{"compound": "Zr2NbO2N3 (110) surface", "space_group": "Cmcm", "method": "ML-r2SCAN", "ionization energy [eV]": 5.76}
{"compound": "nickel gallium chromium oxide NiGaCrO4", "space_group": "P4_122", "system": "temperature: 300 K", "method": "ML-r2SCAN+U", "isotopically pure lattice thermal conductivity [W/(m K)]": 40}
{"compound": "a-Sc–Mg–Al–Si–O (11.7 at.% Sc, 10.1 at.% Mg, 9.7 at.% Al, 8.9 at.% Si and 59.8 at.% O)", "method": "an ML model of a learned potential", "density [g/cm³]": 3.06}
{"compound": "Cs2Rb3KTa2O8 (10-10) surface", "space_group": "R3", "method": "ML-r2SCAN", "surface energy [J/m2]": 0.28}